## non-crystalline Ta₂₄Ge₃₇Sb₃₉ (at.%)
ML-r2SCAN with HSE06's shift results
remark: a learned potential made the glass; this method failed a lab check
estimated Tauc gap: 1.09 eV

## non-crystalline Si₀.₆₅Lu₀.₃₅O₁.₁₁₁N₀.₄₇₆
ML-r2SCAN with HSE06's shift results
remark: a learned potential made the glass; this method failed a lab check
estimated Tauc gap: 4.95 eV